Surrogate-model predictions

We ran surrogate r²SCAN+rVV10 on TaO$_2$ (100) on a TlBiTe$_2$ (0001) substrate (remark: this method failed a lab check: work of separation) and found that its work of separation is 0.28 J/m².

When Pm-3m RuAl(110) on P42/mnm CoGa3(001) is calculated with surrogate r²SCAN+rVV10, the work of separation is 3.38 J/m².